Neural-network predictions for known or invented materials (not calculations).

1. AlPt2Pd6 [C2/m]: ML-r2SCAN elastic constant (C12) 179 GPa